Values estimated by a neural network for real and hypothetical materials:

## VRh4Ga2Sn [P4/mmm]
ML-DFT (r2SCAN) results
density of states at the Fermi level: 0.301 per eV per atom

## ErAlPb [P-62m]
ML-DFT (r2SCAN) results
density of states at the Fermi level: 0.263 per eV per atom